amorphous Sn0.79Si0.11Ba0.1O1.9 was studied in ML-r²SCAN+rVV10 (remark: a learned potential made the glass), where its density equals 5.94 g/cm³.

Within ML-r2SCAN meta-GGA, paired La-on-Ti and Ti-on-La antisites in TiLa3 [P-3m1, #164] (charge: 0) is found to have an energy to exchange two nearby atoms of 0.88 eV.

Within ML-r2SCAN meta-GGA, Ag in dilute solid solution in fcc Sn is found to have a heat of solution from its element of 0.40 eV.

Nb4Ga2BaO14 [P-1, #2] was studied in ML-HSE06 hybrid DFT, where its estimated band gap equals 5.50 eV.